# Output of a DFT surrogate for known or invented materials (not first-principles results)

compound; symmetry; functional; result
tetragonal Sn3Pt12V; P4/mmm; ML-r²SCAN; intraband plasma frequency 2.13 eV
tetragonal ordered Mg1.5Zn0.5Sc3; P4/mbm; ML-r²SCAN+rVV10, from the Fermi surface; average Drude plasma frequency 1.94 eV
Cr2IrSe5; P2/c; ML-r²SCAN+rVV10; intraband plasma frequency 1.36 eV
tetragonal YAg4Ca5; P4/mmm; ML-r²SCAN; intraband plasma frequency 4.31 eV
Ta15Mn3Nb3Fe3Rh2; Immm; ML-r²SCAN; intraband plasma frequency 3.15 eV
orthorhombic WNbC2; Amm2; ML-r²SCAN; intraband plasma frequency 5.37 eV
monoclinic Pt2RuIrSn2Ni6; P2/m; ML-r²SCAN; intraband plasma frequency 3.73 eV
monoclinic V5HfC4; C2/m; ML-r²SCAN; intraband plasma frequency 2.50 eV
tetragonal PbSc3Te; P4/nmm; ML-r²SCAN; intraband plasma frequency 2.45 eV
hexagonal CsSc2Mo; P63/mcm; ML-r²SCAN; intraband plasma frequency 2.59 eV
orthorhombic Ga10V2HfCa2; Cmmm; ML-r²SCAN; intraband plasma frequency 2.74 eV
monoclinic Cr2Al2ScHfB11; C2; ML-r²SCAN; intraband plasma frequency 2.11 eV
orthorhombic In13Ir4Sr2; Cmc21; ML-r²SCAN; intraband plasma frequency 2.74 eV
hexagonal Ag2PtPd; P63/mmc; ML-r²SCAN; intraband plasma frequency 5.99 eV
tetragonal GaCaSr2; P4/mmm; ML-r²SCAN; intraband plasma frequency 3.29 eV
tetragonal Ru4TiSi5; P4/mmm; ML-r²SCAN; intraband plasma frequency 4.52 eV
rhombohedral GaZnMg6Ba2; R-3m; ML-r²SCAN; intraband plasma frequency 2.50 eV
triclinic CuLiSbAsF2; P1; ML-r²SCAN+rVV10; intraband plasma frequency 1.57 eV
hexagonal Tm2Ho2AsC2; P-6; ML-r²SCAN; intraband plasma frequency 2.07 eV
rhombohedral CuY6Te3S2; R3m; ML-r²SCAN; intraband plasma frequency 2.30 eV
hexagonal FeGa3In18MnMg15; P-6m2; ML-r²SCAN; intraband plasma frequency 4.29 eV
orthorhombic Al4CrY; Pmma; ML-r²SCAN; intraband plasma frequency 2.40 eV
Cu4Ga3Ge; R3; ML-r²SCAN; intraband plasma frequency 5.96 eV
orthorhombic Se4PtCu3; Pmm2; ML-r²SCAN, from the Fermi surface; average Drude plasma frequency 3.14 eV